SrAg2(CS3)2 (P-3) by ML-r2SCAN+rVV10 => m_h* along c 5.1 mₑ